- CoNi2Si6 (C2/c): ML-DFT-r2SCAN ΔE_f -0.33 eV per atom